## Sb$_2$TeSe$_2$ (No. 160), Ga atom occupying a Sb lattice site ($\mathrm{Ga_{Sb}}$)
ML-r2SCAN+rVV10 with HSE06 band edges results
remark: further charges may be stable
transition level above valence band (0/-1): 0.6 eV

## (Bi$_2$O$_3$)$_{0.7}$(Al$_2$O$_3$)$_{0.16}$(P$_2$O$_5$)$_{0.14}$ glass
ML-r2SCAN+rVV10 results
remark: a learned potential made the glass
density: 7.2 g/cm³

## ordered Zr$_{0.0625}$Ti$_{0.9375}$O$_2$(112) slab (No. 115), from the bulk band edges
ML-HSE results
ionization energy: 8.0 eV

## Ge$_{10}$Si$_4$As$_{21}$Te$_{65}$ glass (at.%)
ML-r2SCAN+D3 results
remark: a learned potential made the glass
estimated gap without tail states: 1.0 eV